# Output of a DFT surrogate for known or invented materials (not calculations)

Within ML-r²SCAN with HSE06 band edges, nitrogen substituting for oxygen (N_O) in sodium mercury oxide Na2HgO2 in I4/mmm, No. 139 (at the allowed chemical potentials that minimize its formation energy) (remark: further charges may be stable) is found to have a defect formation energy at mid-gap of 3.5 eV.
The (10-10) surface of Ta2SnPdPt4 in P-6m2 was studied in ML-r²SCAN+rVV10, where its specific surface energy equals 2.0 J/m2.
Dy5Hg2Bi intermetallic in R3m, No. 160 was studied in ML-r2SCAN meta-GGA, where its plasma frequency equals 1.7 eV.
Within ML-r2SCAN meta-GGA, the largely disordered AlLa/a-ZrO2 interface, with 7 interfacial O atoms per nm² (remark: a learned potential made the glass; this method failed a lab check) is found to have a WF_eff of 3.5 eV.
A (112) slab of hafnium cobalt germanide Hf4CoGe in I422, No. 97 was studied in ML-RPBE, where its ΔE_H (RPBE) equals -1.0 eV.
Within ML-r²SCAN with HSE06 band edges, HfRh3 in contact with AlN(000-1) (remark: this method failed a lab check) is found to have a ΦBn of 2.5 eV.
Within ML-r2SCAN meta-GGA, the cesium barium fluoride CsBaF3 in Pnma, No. 62 is found to have a static k value of 10.
Within ML-r²SCAN+rVV10, ordered HgSe0.5Te0.5 in I-42d, No. 122 (remark: without LO-TO splitting) is found to have an ω_max(Γ) of 168 cm-1.